* Pd3SiSe5 (P31m), (0001) facet: ML-r2SCAN meta-GGA O adsorption energy (r2SCAN) 1.67 eV